Surrogate-model predictions for possibly hypothetical materials (not simulated directly)

[ML-DFT-r2SCAN] HfBe2O4 (P2_1/c, No. 14): mean lattice thermal conductivity with one isotope of each element at 300 K by the Boltzmann equation in r2SCAN = 8.3 W/(m K)
[ML-r2SCAN+rVV10] Mg4Te3S (Pmm2, No. 25): mean lattice thermal conductivity with one isotope of each element at 300 K by the Boltzmann equation in r2SCAN = 8.6 W/(m K)